# Learned estimates of DFT results

CdZnBe2Te4 (space group I-4) was studied in ML-r²SCAN+rVV10, where its energy of formation equals -0.46 eV per atom.